Values estimated by a neural network (not simulated directly).

With ML-DFT (r2SCAN), we obtain for Ti6NbGePd5Au6 (P-3m1, No. 164) an E_coh (SOC) of 4.70 eV atom⁻¹.